LaMg3Ni (P21/m); ML-r2SCAN meta-GGA; incompressibility: 45.0 GPa